Approximate values: calculated results with some random noise added.

Note that the approximate HSE06 binding energy of the complex (neutral defects, positive if bound) for N on O's site next to a vacancy of Zn in wurtzite ZnO (P63mc) (remark: N_O–v_Zn can rearrange into a lower defect) is about 2.8 eV.
This section concerns the Ge_Zr–N_O complex in monoclinic ZrO2 (P21/c, #14), whose binding energy of the complex (neutral defects, positive if bound) in approximate HSE06 is about 1.08 eV.
Q: What is the approximate HSE06 binding energy of the complex (neutral defects, positive if bound) for the Hf_Y–H_i complex in bixbyite Y2O3? A: 3.82 eV.
The approximate HSE06 value of the binding energy of the complex (neutral defects, positive if bound) for the C_O–F_O complex in sapphire (Al2O3) is about 4.86 eV.
[approximate HSE06] The binding energy of the complex (neutral defects, positive if bound) for the Ti_Mo–H_i complex in molybdenite (MoS2) (P63/mmc, #194) is about 1.12 eV.
The approximate HSE06 prediction for the binding energy of the complex (neutral defects, positive if bound) of the Li_Mg–Li_Mg complex in MgO is about 0.37 eV.
The table lists the approximate HSE06 binding energy of the complex (neutral defects, positive if bound) for the Mg_Ga–Se_As complex in GaAs as about 2.10 eV.
Approximate HSE06 binding energy of the complex (neutral defects, positive if bound) for the Ca_La–Ca_La complex in rhombohedral perovskite AlLaO3: 0.28 eV.
Approximate HSE06 predicts the binding energy of the complex (neutral defects, positive if bound) for the F_C–V_C complex in 4H-SiC to be about 2.4 eV.
